Rough figures, taken from calculations and perturbed at random

Formula; Symmetry; System; Method; Result
gallium nitride (GaN); -; defect pair of a manganese-on-gallium substitution and a germanium-on-gallium substitution; approximate HSE; binding energy of the complex (neutral pair from neutral constituents, energy cost of separating the pair) 2.12 eV
Y2O3; Ia-3; C migration by the interstitial mechanism, bixbyite, charge +4; approximate r²SCAN; 3D migration energy barrier E_m 1.5 eV
monoclinic ZrO₂; #14; defect pair of a tantalum-on-zirconium substitution and a gallium-on-zirconium substitution; approximate HSE; (-/0) acceptor level above the valence band 4.98 eV
4H-SiC; -; defect pair of a magnesium-on-silicon substitution and a carbon-on-silicon antisite; approximate HSE; (0/+) donor level above the valence band 0.48 eV